Machine-learning estimates, not calculations

## RuAl(110) on LiTaO3(11−20) (lithium niobate structure)
ML-r2SCAN+rVV10 results
remark: this method failed a lab check: a work of adhesion's change between two substrates
work of separation: 2 J/m²